Machine-learning estimates, not calculations

3C-SiC, migration of the Nb_C–Vac_C pair, singly negative | ML-estimated HSE06 | migration barrier 5.34 eV
β-Ga₂O₃, migration of the W_Ga–Vac_Ga pair, net charge 0 | surrogate r²SCAN | migration barrier 2.97 eV